Surrogate-model predictions

formula; symmetry; case; theory; result
4H-SiC; -; interstitial F atom next to a Be dopant on a C site; surrogate hybrid DFT (HSE06); Eb for Be_C⁻ + F_i⁺ → (Be_C–F_i)⁰ (positive means attraction) 3.02 eV
HfZrO4; Pc; Ca on Hf's site next to Sc on Hf's site, an ordered alloy; surrogate hybrid DFT (HSE06); Eb for Ca_Hf⁰ + Sc_Hf⁰ → (Ca_Hf–Sc_Hf)⁰ (positive means attraction) 0.77 eV
α-Al2O3; R-3c; vacancy of Al next to interstitial C; estimated hybrid DFT (HSE06); Eb for EF = Ev + Eg/2 (positive means attraction) 3.28 eV
InGaZnO4; P2/m; Mn on In's site next to interstitial Cr, an ordered alloy; surrogate hybrid DFT (HSE06); Eb for Mn_In⁰ + Cr_i²⁺ → (Mn_In–Cr_i)²⁺ (positive means attraction) 0.56 eV
diamond-cubic Ge; Fd-3m, cubic; Si substitutional next to a Be substitutional; ML-estimated hybrid DFT (HSE06); Eb for n-type limit, EF = Ec (positive means attraction) -0.11 eV
α-quartz SiO2; P3221; As on Si's site next to interstitial Cu; estimated hybrid DFT (HSE06); Eb for As_Si⁺ + Cu_i⁺ → (As_Si–Cu_i)²⁺ (positive means attraction) -1.22 eV
zinc-blende SiGe; -; Ni dopant on a Si site next to an Al dopant on a Si site, alloy with ordered site occupancy; ML-estimated hybrid DFT (HSE06); Eb for Al_Si⁻ + Ni_Si⁻ → (Al_Si–Ni_Si)²⁻ (positive means attraction) -0.2 eV
wurtzite AlN; P63mc; P on N's site next to Zn on Al's site; surrogate hybrid DFT (HSE06); Eb for P_N²⁺ + Zn_Al⁺ → (P_N–Zn_Al)³⁺ (positive means attraction) 2.72 eV
tetragonal HfSiO4; I41/amd, tetragonal; interstitial K atom next to a Hf monovacancy; estimated hybrid DFT (HSE06); Eb for V_Hf²⁻ + K_i⁺ → (V_Hf–K_i)⁻ (positive means attraction) 3.46 eV
cubic Y2O3; Ia-3; F on O's site next to interstitial Cl; surrogate hybrid DFT (HSE06); Eb for F_O⁺ + Cl_i²⁺ → (F_O–Cl_i)³⁺ (positive means attraction) -0.31 eV
2H-WSe2; P63/mmc; Na on W's site next to a vacancy of W; ML-hybrid DFT (HSE06); Eb for Na_W²⁻ + V_W⁻ → (Na_W–V_W)³⁻ (positive means attraction) 1.53 eV
monoclinic HfO2; -; O self-interstitial next to an As dopant on an O site; ML-estimated hybrid DFT (HSE06); Eb for As_O⁻ + O_i⁰ → (As_O–O_i)⁻ (positive means attraction) 2 eV
bixbyite In2O3; Ia-3, cubic; interstitial Cr atom next to an As dopant on an O site; ML-hybrid DFT (HSE06); Eb for neutral pair from neutral constituents (positive means attraction) 1.6 eV
MgO; Fm-3m; Ga on Mg's site next to Zn on Mg's site; ML-predicted hybrid DFT (HSE06); Eb for neutral pair from neutral constituents (positive means attraction) 0.2 eV
monoclinic ZrO2; P21/c, monoclinic; Lu dopant on a Zr site next to a Be dopant on a Zr site; ML-predicted hybrid DFT (HSE06); Eb for Be_Zr⁺ + Lu_Zr⁻ → (Be_Zr–Lu_Zr)⁰ (positive means attraction) 1.04 eV
wurtzite GaN; -; Se dopant on a N site next to a Nb dopant on a Ga site; ML-predicted hybrid DFT (HSE06); Eb for neutral pair from neutral constituents (positive means attraction) 0.42 eV
Si-I; -; interstitial Na atom next to an interstitial Mn atom; ML-hybrid DFT (HSE06); Eb for Mn_i⁺ + Na_i⁺ → (Mn_i–Na_i)²⁺ (positive means attraction) -0.05 eV
zinc-blende GaAs; -; O dopant on an As site next to an Al dopant on a Ga site; estimated hybrid DFT (HSE06); Eb for n-type limit, EF = Ec (positive means attraction) 0.58 eV
alpha-quartz GeO2; -; Mg dopant on a Ge site next to an Ag dopant on a Ge site; ML-predicted hybrid DFT (HSE06); Eb for Ag_Ge⁻ + Mg_Ge⁻ → (Ag_Ge–Mg_Ge)²⁻ (positive means attraction) 1.11 eV
h-BN; P63/mmc, hexagonal; Cd dopant on a B site next to a Ca dopant on a B site; estimated hybrid DFT (HSE06); Eb for p-type limit, EF = Ev (positive means attraction) 1.17 eV
c-BAs; -; interstitial Cu atom next to an Ag dopant on a B site; ML-hybrid DFT (HSE06); Eb for Ag_B⁰ + Cu_i⁺ → (Ag_B–Cu_i)⁺ (positive means attraction) 0.69 eV
2H-WS2; -; Hf dopant on a W site next to a C dopant on a S site; surrogate hybrid DFT (HSE06); Eb for C_S⁰ + Hf_W⁰ → (C_S–Hf_W)⁰ (positive means attraction) 0.51 eV
2H-MoS2; P63/mmc, hexagonal; S self-interstitial next to a Zn dopant on a Mo site; surrogate hybrid DFT (HSE06); Eb for EF = Ev + Eg/2 (positive means attraction) 1.96 eV
hexagonal La2O3; -; Zr dopant on a La site next to an I dopant on an O site; ML-estimated hybrid DFT (HSE06); Eb for I_O³⁺ + Zr_La⁺ → (I_O–Zr_La)⁴⁺ (positive means attraction) 0.55 eV